Estimates from a network trained on simulations for possibly hypothetical materials (not first-principles results):

Formula  Space group  Functional  Result
monoclinic AlGa7Ru4Rh28  Cm  ML-r2SCAN  spin polarisation of current 2 %
monoclinic ScHo3S6  P2_1/m  ML-r2SCAN  hole Frohlich coupling 1.52